Machine-learning estimates, not calculations

estimated r2SCAN gives Zr$_\text{i}$ diffusion in ZnTe (space group F$\bar{4}$3m, No. 216) (zinc-blende, 1+ charge state) a migration barrier of 1.64 eV. ML-predicted r2SCAN predicts that Mo$_\text{i}$ diffusion in BAs (space group F$\bar{4}$3m, No. 216) (zinc-blende, neutral charge state) has a migration barrier of 2.53 eV. ML-predicted r2SCAN predicts that vanadium migration by the interstitial mechanism in HfO2 (space group P21/c) (monoclinic, charge +5) has a migration barrier of 2.14 eV. estimated r2SCAN gives vacancy-assisted diffusion of substitutional Li on Si sites in SiC (space group F$\bar{4}$3m, No. 216) (3C, 1+ charge state) a migration barrier of 3.77 eV. estimated HSE06 gives Fe$_\text{i}$ diffusion in ZrO$_{2}$ (space group P4$_{2}$/nmc, No. 137) (tetragonal, 2+ charge state) a migration barrier of 2.3 eV. surrogate r2SCAN gives Ge migration by the vacancy mechanism in CdTe (space group F-43m) (zinc-blende, on Cd's site, paired with a vacancy of Cd, charge 0) a migration barrier of 1.71 eV. ML-predicted r2SCAN predicts that vacancy-assisted diffusion of substitutional Nb on N sites in TiN (space group Fm$\bar{3}$m, No. 225) (rock-salt) has a migration barrier of 4.02 eV. ML-estimated HSE06 predicts that Cr$_\text{i}$ diffusion in CaF$_{2}$ (space group Fm$\bar{3}$m, No. 225) (fluorite-type, 3+ charge state) has a migration barrier of 2.14 eV.